This document contains no calculations or measurements, only machine-learned estimates of what each named method would give. Some random noise has been added.

The ML-estimated hybrid DFT (HSE06) value of the binding energy (positive if they attract) (between neutral defects) for the (Ni$_{\mathrm{i}}$ + Mo$_{\mathrm{Ge}}$) complex in diamond-cubic germanium is about 1.3 eV.
For the binding energy (positive if they attract) (between neutral defects) for the (Zn_i–Zn_i) defect complex in zinc blende SiGe (F-43m, chemically ordered alloy), the ML-estimated hybrid DFT (HSE06) value is 1.1 eV.
In the ML-estimated hybrid DFT (HSE06) description of the Au-F pair (Au(Ge)–Fᵢ) in zinc-blende Si₀.₅Ge₀.₅ (chemically ordered alloy), the Eb (neutral defects, isolated defects minus complex) is 0.9 eV.
Q: What is the ML-estimated hybrid DFT (HSE06) complex binding energy (positive = bound) for neutral defects for a defect pair of substitutional gold and substitutional nitrogen in diamond cubic silicon? A: 2.0 eV.
When gold on the silicon site next to tin on the germanium site (AuSi–SnGe) in zinc-blende Si<sub>0.5</sub>Ge<sub>0.5</sub> (F-43m, no. 216, an ordered alloy) is treated with ML-estimated hybrid DFT (HSE06), the binding energy of the complex (positive = bound) for neutral pair from neutral constituents is about 0.3 eV.
Modelling the defect in α-germanium made by adding an extra S atom between lattice sites to the dopant-decorated vacancy SbV with ML-estimated hybrid DFT (HSE06), one finds that the neutral-interstitial binding energy is 3.21 eV.
Entry for a Sb–Au defect pair (Sb_Si–Au_Si) in diamond cubic Si (Fd-3m, #227): ML-estimated hybrid DFT (HSE06) pair binding energy for neutral defects (positive = bound) = 1.0 eV.
According to ML-estimated hybrid DFT (HSE06), the binding energy (positive means attraction) for neutral pair from neutral constituents for Nb on Ge's site next to interstitial Ag in diamond-cubic Ge (Fd-3m) equals 1.76 eV.
At the ML-estimated hybrid DFT (HSE06) level, the pairing energy for neutral pair from neutral constituents (> 0 is attractive) for the platinum–scandium complex (Pt_i–Sc_Ge) in zinc-blende Si0.5Ge0.5 (F-43m, no. 216, ordered alloy phase) is about 3.61 eV.
Note on a complex of a copper-for-germanium substitution and a platinum-for-silicon substitution in zinc-blende Si0.5Ge0.5 (F-43m, #216, an ordered alloy): pairing energy for neutral defects (energy released on pairing) with ML-estimated hybrid DFT (HSE06) is 0.65 eV.
Property: binding energy E_b (positive = bound) for neutral defects; system: the O(Ge)-Sr(Ge) complex in germanium; ML-estimated hybrid DFT (HSE06) value: 3.6 eV.
With exchange and correlation described by ML-estimated hybrid DFT (HSE06), the pairing energy (neutral pair from neutral constituents, positive if bound) for the (Al_{Si}–Se_{Ge}) defect complex in zinc-blende Si0.5Ge0.5 (modeled as an ordered alloy) is 1.9 eV.
For the pair binding energy (neutral pair from neutral constituents, energy released on pairing) for the Ta_{Si}-S_{Ge} associate in zinc-blende Si0.5Ge0.5 (an ordered alloy), the ML-estimated hybrid DFT (HSE06) value is about 1.46 eV.
As for a complex of one vacancy and one Se and three Sn on adjoining lattice sites in diamond-cubic Ge (Fd-3m), the total association energy (energy released when the vacancy and all dopants come together, all species neutral) with ML-estimated hybrid DFT (HSE06) comes out at 3.93 eV.
Applied to the complex formed when an extra Ni atom between lattice sites joins a single P3V defect in Si (silicon), ML-estimated hybrid DFT (HSE06) gives the capture energy (drop in energy on adding one neutral interstitial to the neutral cluster) as 3.8 eV.
